Output of a DFT surrogate for known or invented materials (not first-principles results)

With ML-r²SCAN+U+rVV10, we obtain for the (001) surface plane of SrCu2O3 [Pmmn, No. 59] a valence band maximum below the vacuum level of 2.41 eV.
Calculations on the (001) surface plane of AcCrO4Cl [C2/m, No. 12] with ML-DFT (r2SCAN) yield a valence band maximum below the vacuum level of 8.08 eV.
Calculations on the (001) surface of Ba12HgCu5O18 [P-1] with ML-DFT (r2SCAN) yield a valence band maximum below the vacuum level of 2.72 eV.
With ML-DFT (r2SCAN), we obtain for the (101) surface plane of Rb3As(O2)4 [I-42m, No. 121] a valence band maximum below the vacuum level of 4.42 eV.
With ML-DFT (r2SCAN), we obtain for the (101) surface of Pd2SiS3 [P-1] a valence band maximum below the vacuum level of 5.88 eV.
With ML-r²SCAN+rVV10, we obtain for the (331) surface of LiCu3ZrSe4 [P-43m] a valence band maximum below the vacuum level of 4.76 eV.
With ML-DFT (r2SCAN), we obtain for the (010) surface plane of Gd3SiO5N [Cmc21, No. 36] a valence band maximum below the vacuum level of 4.86 eV.
Calculations on the (331) surface plane of CdS [Fm-3m, No. 225] with ML-DFT (r2SCAN) yield a valence band maximum below the vacuum level of 5.72 eV.
With ML-DFT (r2SCAN), we obtain for the (001) surface plane of Ba3Zr2S7 [I4/mmm, No. 139] a valence band maximum below the vacuum level of 4.52 eV.
With ML-r²SCAN+rVV10, we obtain for the (100) surface plane of MnSnN2 [Pna21, No. 33] a valence band maximum below the vacuum level of 4.49 eV.
Calculations on the (311) surface plane of Ra2MgWO6 [Fm-3m, No. 225] with ML-DFT (r2SCAN) yield a valence band maximum below the vacuum level of 4.52 eV.
With ML-r²SCAN+rVV10, we obtain for the (101) surface plane of In3AsS6 [P41212, No. 92] a valence band maximum below the vacuum level of 5.83 eV.
Calculations on the (111) surface plane of Lu3TlO6 [Ia-3, No. 206] with ML-DFT (r2SCAN) yield a valence band maximum below the vacuum level of 5.86 eV.
With ML-DFT (r2SCAN), we obtain for the (001) surface plane of Cs2Ge2O5 [P21/c, No. 14] a valence band maximum below the vacuum level of 4.64 eV.
With ML-r²SCAN+rVV10, we obtain for the (01-1) surface plane of C4H6O2S2 [P-1, No. 2] a valence band maximum below the vacuum level of 5.46 eV.
Calculations on the (010) surface plane of Mo3C4SeCl8O16 [P-1, No. 2] with ML-r²SCAN+rVV10 yield a valence band maximum below the vacuum level of 6.73 eV.
With ML-r²SCAN+rVV10, we obtain for the (211) surface plane of KPdPSe4 [I4/mcm, No. 140] a valence band maximum below the vacuum level of 5.19 eV.
Calculations on the (102) surface plane of Na2MgHfSe4 [Cm, No. 8] with ML-DFT (r2SCAN) yield a valence band maximum below the vacuum level of 5.25 eV.
With ML-r²SCAN+rVV10, we obtain for the (010) surface of MgNiRbSe3 [Cm] a valence band maximum below the vacuum level of 4.67 eV.
Calculations on the (10-2) surface plane of Cs3MoS3 [C2/m, No. 12] with ML-DFT (r2SCAN) yield a valence band maximum below the vacuum level of 1.94 eV.
Calculations on the (021) surface plane of CsNaHfS3 [Cmcm, No. 63] with ML-DFT (r2SCAN) yield a valence band maximum below the vacuum level of 4.63 eV.
Calculations on the (201) surface plane of Li4B4C4H [Cm, No. 8] with ML-DFT (r2SCAN) yield a valence band maximum below the vacuum level of 3.26 eV.
With ML-DFT (r2SCAN), we obtain for the (131) surface plane of LiBaGdS3 [Cmcm, No. 63] a valence band maximum below the vacuum level of 4.90 eV.
With ML-r²SCAN+rVV10, we obtain for the (100) surface of LiGeBS4 [I-4] a valence band maximum below the vacuum level of 6.36 eV.
Calculations on the (120) surface of Mg3BeS4 [Pmn21] with ML-r²SCAN+D4 yield a valence band maximum below the vacuum level of 6.66 eV.
With ML-DFT (r2SCAN), we obtain for the (110) surface plane of In2GeSe [I-42d, No. 122] a valence band maximum below the vacuum level of 4.96 eV.
With ML-DFT (r2SCAN), we obtain for the (010) surface plane of Pb2Zr3S8 [C2/m, No. 12] a valence band maximum below the vacuum level of 5.92 eV.
Calculations on the (001) surface plane of Mg3SnO5 [C2/m, No. 12] with ML-DFT (r2SCAN) yield a valence band maximum below the vacuum level of 6.44 eV.
With ML-DFT (r2SCAN), we obtain for the (010) surface plane of SiPbGeO4 [P212121, No. 19] a valence band maximum below the vacuum level of 5.99 eV.
Calculations on the (2-1-12) surface plane of BaY4B2Se6O22 [P31m, No. 157] with ML-r²SCAN+U yield a valence band maximum below the vacuum level of 6.18 eV.
With ML-DFT (r2SCAN), we obtain for the (001) surface plane of Cs2MoO4 [Pnma, No. 62] a valence band maximum below the vacuum level of 5.77 eV.
With ML-r²SCAN+rVV10, we obtain for the (121) surface plane of LiBaAgSiTe4 [I-4, No. 82] a valence band maximum below the vacuum level of 5.05 eV.